# Properties predicted by machine learning for possibly hypothetical materials (not calculations)

Q: What does ML-r²SCAN+rVV10 give for amorphous gallium-nitrogen-hydrogen (62 at.% Ga, 9 at.% N and 29 at.% H, 2.398 g/cm3) (remark: a learned potential made the glass)?
A: The formation energy is 0.09 eV per atom.

Q: What does ML-r²SCAN+rVV10 give for amorphous H48C35B17 at 1.324 g/cm³ (remark: a learned potential made the glass)?
A: The formation energy is 0.01 eV per atom.

Q: What does ML-r²SCAN+rVV10 give for amorphous K₄₅.₅B₁₅.₂O₂₇.₂N₁₂.₂ (remark: a learned potential made the glass)?
A: The formation energy is -1.61 eV per atom.

Q: What does ML-r²SCAN+rVV10 give for amorphous Zn-In-W-O (cation ratio Zn:In:W = 54:26:20) (remark: a learned potential made the glass)?
A: The formation energy is -1.84 eV per atom.

Q: What does ML-r2SCAN meta-GGA give for amorphous Fe60B26Co14 (remark: a learned potential made the glass)?
A: The formation energy is -0.01 eV per atom.

Task: estimate the ML-r²SCAN+rVV10 result for amorphous Si-doped Nb₂O₅ (5 cation % Si) (remark: a learned potential made the glass).
Answer: formation energy -2.84 eV per atom

Task: estimate the ML-r²SCAN+rVV10 result for amorphous Si84B8Ca8 oxynitride with 38% N (remark: a learned potential made the glass).
Answer: formation energy -2.16 eV per atom

Task: estimate the ML-r2SCAN meta-GGA result for amorphous niobium-magnesium-lead (56 at.% Nb, 30 at.% Mg and 14 at.% Pb) (remark: a learned potential made the glass).
Answer: formation energy 0.19 eV per atom

Task: estimate the ML-r²SCAN+rVV10 result for amorphous Si77B16W5Na2 oxide (remark: a learned potential made the glass).
Answer: formation energy -2.86 eV per atom

Q: What does ML-r²SCAN+rVV10 give for amorphous (Hf₀.₉₇Ti₀.₀₃)O₂ (remark: a learned potential made the glass)?
A: The formation energy is -3.73 eV per atom.

Q: What does ML-r²SCAN+rVV10 give for amorphous La73Ni27 oxynitride with 49% N (remark: a learned potential made the glass)?
A: The formation energy is -2.21 eV per atom.

Task: estimate the ML-r²SCAN+rVV10 result for amorphous germanium-selenium-sulfur (44 at.% Ge, 9 at.% Se and 47 at.% S) (remark: a learned potential made the glass).
Answer: formation energy -0.19 eV per atom